Output of a DFT surrogate for materials that may not exist.

Calculations on Cd0.375Mg0.625Te/In0.125Al0.8125Ga0.0625Sb on CdSe0.625Te0.375(001) with ML-HSE06 + SOC (remark: this method failed a lab check) yield a barrier height for holes going from Cd₀.₃₇₅Mg₀.₆₂₅Te to In₀.₁₂₅Al₀.₈₁₂₅Ga₀.₀₆₂₅Sb of -0.89 eV. With ML-r2SCAN+rVV10, we obtain for the (100) surface plane of HfO₅Sn₃ (#54) (from the bulk band edges) an ionisation energy of 4.87 eV. With ML-r2SCAN+rVV10 with HSE06 band edges, we obtain for a film of Pd₃Te₂(010) on AgScSe₂(10-10) (remark: this method failed a lab check) a ΦBn of 0.85 eV. With ML-DFT-r2SCAN, we obtain for the (10-11) surface plane of BPd₄Sr (#191) a work function φ of 3.53 eV. With ML-DFT-r2SCAN, we obtain for TiC on CdTe(001) an interface energy E_int of 0.86 J/m². With ML-r2SCAN with HSE06 band edges, we obtain for F_Se in FSeY (#129) (remark: further charges may be stable) a (0/+1) charge transition level above the VBM of 1.95 eV. Calculations on Ho5Tl3Si7Ge7Pd28 (P-43m) with ML-DFT-r2SCAN yield an E_f of -0.68 eV/atom. Calculations on a Bi₁₂GeO₂₀(100)/BaH₂(001) heterostructure, lattice match 2 with ML-r2SCAN+rVV10 with HSE06 band edges yield a barrier height for holes going from Bi₁₂GeO₂₀ to BaH₂ of -0.66 eV. Calculations on Mg on Fe's site in Y4Fe2O9 (P-3c1) with ML-r2SCAN with HSE06 band edges (remark: further charges may be stable) yield a (-1/0) charge transition level above the VBM of 0.96 eV. Calculations on TiN(001) bonded to HfO₂(100) (polar orthorhombic hafnia type) with ML-r2SCAN+rVV10 with HSE06 band edges yield a ΦBn of 1.58 eV. With ML-r2SCAN+rVV10, we obtain for amorphous In₂₁.₄Sn₁₀.₅Si₂.₅W₁.₈O₆₃.₇ (remark: a learned potential made the glass) a density ρ of 6.53 g/cm³. Calculations on amorphous scandium-germanium-arsenic-tellurium-selenium (12 at.% Sc, 4 at.% Ge, 13 at.% As, 26 at.% Te and 45 at.% Se) with ML-DFT-HSE06 (remark: a learned potential made the glass) yield a predicted energy gap excluding band tails of 1.82 eV.